Estimated by a model fitted to DFT

At the ML-HSE06 level, a complex of Se occupying one Si site and the F_i defect at nearest-neighbour separation in silicon shows a binding energy of the complex formed via Se_Si(0) + F_i(+1) → Se_Si–F_i(+1) of 1.49 eV.
According to ML-estimated HSE06, an Y atom occupying a Ga site paired with a H interstitial in β-Ga2O3 in C2/m has a binding energy (positive if they attract) (Y_Ga(0) + H_i(+1) → Y_Ga–H_i(+1)) of 0.13 eV.
According to ML-predicted HSE06, one Cl atom in an interstitial position next to a single Hf atom replacing Si in 3C-SiC has a binding energy (positive if they attract) (Fermi level at mid-gap) of 0.59 eV.